# Learned estimates of DFT results for real and hypothetical materials

Li2MgF4 in P21/c, no. 14; ML-r2SCAN; electronic permittivity 1.91
ordered K0.8Li0.2NbO3 in Pm, no. 6; ML-r²SCANh; electronic permittivity 4.60
Sr2InMoO6 in I4/mmm, no. 139; ML-HSE06; electronic permittivity 4.39
BeSe in P63mc, no. 186; ML-HSEsol; electronic permittivity 5.55
Ba4SrZnSeO9 in P63/m, no. 176; ML-r²SCAN and r²SCAN+rVV10; electronic permittivity 3.77
K2AgTaS4 in Fddd, no. 70; ML-r2SCAN; electronic permittivity by r2SCAN 3.95
Zn2SnS4 in I-42m, no. 121; ML-HSEsol; electronic permittivity 5.34
Nb2Co2GaBi in I-42d, no. 122; ML-r²SCAN and r²SCAN+rVV10; electronic permittivity 23.0
BaSrGaSbO6 in F-43m, no. 216; ML-r2SCAN; electronic permittivity by r2SCAN 4.21
Cr(BF4)F in C2/c, no. 15; ML-r²SCAN+U and HSE06; electronic permittivity 1.88
Ba3MnCoCl2O4 in Cc; ML-r²SCAN+U and HSE06; electronic permittivity 3.75
Rb2MgTe2 in Ibam, no. 72; ML-r²SCAN and r²SCAN+rVV10; electronic permittivity 3.90
C2H10MgN8O4 in P21/c, no. 14; ML-r²SCAN and r²SCAN+rVV10; electronic permittivity 2.57
LaAuO3 in C2/m, no. 12; ML-HSE06; electronic permittivity 4.87
SrTi2V4Si4O20 in P-1, no. 2; ML-r²SCAN+U and HSE06; electronic permittivity 4.02
NaSr2IrO6 in P21/c; ML-r²SCANh; electronic permittivity 6.03
BaCaSi in Pnma, no. 62; ML-r2SCAN; electronic permittivity by r2SCAN 14.2
CuV2O6 in P21/c, no. 14; ML-HSE06, on the structure from r²SCAN+U; electronic permittivity 4.79
Pr17Dy6YO36 in P1, no. 1; ML-r²SCANh; electronic permittivity 3.74
CsPrP4O12 in P-1, no. 2; ML-HSE06; electronic permittivity 2.52
V6Sn2GeO12 in Fd-3m, no. 227; ML-r²SCAN+U and HSE06; electronic permittivity 5.41
GdAlO3 in P63/mmc, no. 194; ML-HSE06; electronic permittivity 3.60
Ba2B2O5 in P-1, no. 2; ML-r2SCAN; electronic permittivity by r2SCAN 2.84
Y3CdInS7 in P63; ML-HSE06; electronic permittivity 6.29
SrMgZnN2 in P-3m1; ML-r2SCAN; electronic permittivity by r2SCAN 6.09
EuSe2ClO9 in R3; ML-HSE06; electronic permittivity 2.86
Ba2GaNbO6 in P-3m1, no. 164; ML-HSE06; electronic permittivity 4.28
SrMgCl4 in I41/a, no. 88; ML-r²SCAN and r²SCAN+rVV10; electronic permittivity 2.80
Tl8SeOBr4 in I4/mmm; ML-r2SCAN; electronic permittivity by r2SCAN 6.85
Sc2Ge2O7 in P-1; ML-r2SCAN; electronic permittivity 3.83
NdSmLu6Al4O18 in Cm; ML-r2SCAN; electronic permittivity by r2SCAN 4.02
YSiAlO5 in P31, no. 144; ML-HSE06; electronic permittivity 3.01